# Surrogate-model predictions for possibly hypothetical materials (not calculations)

crystal	symmetry	method	plasma frequency [eV]
monoclinic PtMn5P3	#11	ML-r²SCAN	1.9
tetragonal Ba2BiF2	#139	ML-r²SCAN	3.7
hexagonal InAg15Cl6F16	#189	ML-r²SCAN	1.0
orthorhombic ZrReB3	#63	ML-r²SCAN	3.7
orthorhombic Sr3Ge19Mo10As4	#62	ML-r²SCAN	1.5
cubic La2NdZnC	#215	ML-r²SCAN+rVV10	3.0
trigonal K3CaF6	#162	ML-r²SCAN	0.5
orthorhombic MoNiSi	#62	ML-r²SCAN	2.0
triclinic Zr3TiZn2	#2	ML-r²SCAN	1.8
orthorhombic Hf2Pt4Mg3	#64	ML-r²SCAN	3.2
tetragonal Zr2CoRu	#123	ML-r²SCAN	4.3
trigonal Ca5Cd2In3Au2	#143	ML-r²SCAN	2.9
tetragonal Zr2Nb2Ru	#139	ML-r²SCAN	4.9
tetragonal Ca5Rh4Pt	#123	ML-r²SCAN	5.5
cubic YNi2SnPd	#229	ML-r²SCAN	4.2
rhombohedral TiPt6Sn	#166	ML-r²SCAN	2.1